Surrogate-model predictions

crystal	space group	case	theory	result
alpha-SnO	P4/nmm	Nb on Sn's site next to interstitial C	ML-HSE06	binding energy Eb (energy released on pairing) for (Nb_{Sn}–C_{i})^{3+} from Nb_{Sn}^{1+} + C_{i}^{2+} -0.22 eV
α-quartz SiO2	P3221	Ga on Si's site next to interstitial H	estimated HSE06	binding energy Eb (energy released on pairing) for (Ga_{Si}–H_{i})^{2-} from Ga_{Si}^{1-} + H_{i}^{1-} -0.81 eV